We used a machine-learned model to estimate what the named method would give for every value below; these are not calculations or measurements. Some random noise has been added.

For the Al_Si substitutional defect at the plane of contact between Na (bcc) and Si(110) (remark: an idealized interface), the segregation energy (negative when the best interface site is more stable than a site inside the semiconductor) expected from ML-estimated r2SCAN is -0.48 eV.
For the Pt interstitial at the amorphous Al2Si2O7/Ge(001) interface (remark: an idealized interface; a learned potential made the glass), we find the ML-estimated r2SCAN segregation energy (dopant energy at the best interface site minus that inside the semiconductor) to be -1.57 eV.
ML-estimated r2SCAN segregation energy (energy change on moving the dopant from inside the semiconductor to its most stable interface site) for an interface between Mo3Ge and Ge(110) containing Zn substituting for Ge (remark: an idealized interface): -0.71 eV.
The ML-estimated r2SCAN functional places the segregation energy (negative when the best interface site is more stable than a site inside the semiconductor) for a substitutional In atom at the interface of Pt3Si (cementite type) on Ge(111) (remark: an idealized interface) at about -0.7 eV.
Estimated interfacial segregation energy for an extra Co atom between lattice sites sitting between the amorphous B0.9Hf0.1O1.55 film and the Si(001) surface (remark: an idealized interface; a learned potential made the glass) (ML-estimated r2SCAN): about -0.5 eV.
Going by ML-estimated r2SCAN, the segregation energy (energy change on moving the dopant from inside the semiconductor to its most stable interface site) for one Bi atom in place of a host Ge atom at the Ge(111) face beneath a layer of Ti3Ir (relaxed from COD 1537950) (remark: an idealized interface) should be -0.9 eV.
The ML-estimated r2SCAN dopant segregation energy (best interface site relative to the semiconductor interior, negative if the interface is preferred) for interstitial Ta at the Si(001) face beneath a layer of TaMoN (relaxed from COD 1525430) (remark: an idealized interface) is -3.4 eV.
For an interstitial Zr atom at the boundary between Si(001) and a film of alpha-FeSi2 (remark: an idealized interface), the dopant segregation energy at the ML-estimated r2SCAN level of theory is -2.79 eV.
Our ML-estimated r2SCAN estimate of the segregation energy (final minus initial energy as the dopant leaves the semiconductor interior for the best interface site) for Sn on a host lattice site located at the Ge(111)/Zr5Ge3 boundary (remark: an idealized interface) is -0.12 eV.
For a single Ta interstitial at the Lu3Si5/Ge(110) interface (remark: an idealized interface), ML-estimated r2SCAN gives the segregation energy (best interface site versus semiconductor bulk, negative values favour pile-up) as about -2.45 eV.
Going by ML-estimated r2SCAN, the segregation energy (best interface site versus semiconductor bulk, negative values favour pile-up) for an extra Mo atom between lattice sites at the interface of LaGe on SiGe(001) (remark: an idealized interface) should be about -1.7 eV.
Modelling substitutional In on the Si site at the interface that SiGe(001) forms with ReSi (remark: an idealized interface) with ML-estimated r2SCAN, one finds that the energy of segregation (dopant at the optimal interface site minus dopant in the semiconductor) is -0.3 eV.
The best-site segregation energy (interface minus semiconductor interior) for an interstitial Hf atom at the interface of SiGe(001) with an overlayer of Yb3Si5 (AlB2 type with ordered vacancies) (remark: an idealized interface), according to ML-estimated r2SCAN, is -1.6 eV.
